| crystal | symmetry | functional | result |
|---|---|---|---|
| LaInSnSe4 | P21 | ML-r²SCAN+rVV10 | elastic tensor component C13 20 GPa |
| BaCaSc2F10 | Cm | ML-r²SCAN shifted to the HSE06 gap | static refractive index n(0) 1.528 |